These calculated values have been blurred a little, so none is exact.

Our approximate HSE06 estimate of the charge-state transition level (0/+1) under the CBM for the Ca_Al-F_O associate in α-Al2O3 (R-3c) is 7.13 eV.
For reference, the approximate r2SCAN+rVV10 with HSE06 band edges hole Schottky barrier for BaB2O4(11-20) [R3c] covered by Y2C(0001) [R-3m] (remark: this method failed a lab check: a barrier's change between two metals on one substrate) is about 6.7 eV.
For a vertical MoS2/MgAl2S4 heterostructure of monolayers (remark: this method failed a lab check: barrier for holes), the valence band offset ΔEv (positive if lower in MoS2) at the approximate r2SCAN+rVV10 with HSE06 band edges level of theory is about 0.1 eV.
If approximate HSE06 is used for the Ge_Zr-N_O associate in monoclinic ZrO2, the resulting metastable charge-state transition level (+1/+2) under the CBM is 2.58 eV.
Evaluating the conduction band offset ΔEc (positive if lower in MoS2) for R-3m Bi2Se3(0001) on R3m MoS2(0001) with approximate r2SCAN+rVV10 with HSE06 band edges gives -0.89 eV.
Evaluating the minimum computed energy of the pair at 3.23 Å relative to the pair at its shortest separation (total charge +1) for the Cu_Zn-V_O associate in zincite (ZnO) with approximate r2SCAN gives about 0.8 eV.
Our approximate r2SCAN+rVV10 estimate of the work of separation W_sep for AgInTe2(110) [I-42d] with a TiSi2(010) [Cmcm] overlayer (remark: this method failed a lab check: work of separation) is 1.43 J/m^2.
[approximate HSE06] The pairing energy for neutral pair from neutral constituents (energy released on pairing) for the Si_Zr-Sr_Zr associate in monoclinic ZrO2 (P2_1/c) (remark: the host may rearrange around Si_Zr–Sr_Zr(0); the host may rearrange around Sr_Zr(0)) is about 1.1 eV.
[approximate r2SCAN+rVV10 with HSE06 band edges] The valence band offset ΔEv (positive if lower in LaOCl) for a vertical LaOCl/GaS heterostructure of monolayers (remark: this method failed a lab check: barrier for holes) is 1.40 eV.
Here the band offset shift (Al0.25Ga0.75N − GaN) for the B-on-Al or B-on-Ga substitutional defect at the interface of Al0.25Ga0.75N on (0001) GaN (areal density 2.85 × 10¹⁴ cm⁻²) is given by approximate HSE06 as about 0.0 eV.
For the conduction band offset ΔEc (positive if lower in SrSe) for I-42d CuAlS2(110) on Fm-3m SrSe(100), the approximate r2SCAN+rVV10 with HSE06 band edges value is about 0.54 eV.
The approximate HSE06 + SOC functional places the conduction band offset ΔEc (positive if lower in Si0.90625Sn0.09375) for the Sn0.09375Si0.90625/Ge0.625Si0.375 heterojunction (substrate: Si(001)) at about -0.02 eV.
The valence band offset ΔEv (positive if lower in Si0.65625Ge0.34375) for the Si/Ge0.34375Si0.65625 heterojunction (substrate: Si0.75Ge0.25(001)), according to approximate HSE06 + SOC, is -0.18 eV.
Method: approximate r2SCAN; property: Gibbs energy of GB segregation; structure: Ni with Sc in solid solution (850 K); value: -1.32 eV.
Using approximate r2SCAN with HSE06 band edges, we find that the hole Schottky barrier for a-ZrO2 with a crystalline Mo3Ta overlayer, with 4.5 O/nm² at the interface (remark: a learned potential made the glass; doubtful) is about 4.0 eV.
For reference, the approximate r2SCAN+rVV10 with HSE06 band edges conduction band offset ΔEc (positive if lower in Mo0.25W0.75Se2) for a vertical WTe2/W0.75Mo0.25Se2 heterostructure of monolayers is about 0.13 eV.
The approximate r2SCAN data give the minimum computed energy of the pair at 3.53 Å relative to the pair at its shortest separation (total charge -1) for the Mg_Ga-S_O associate in β-Ga2O3 as about 0.2 eV.
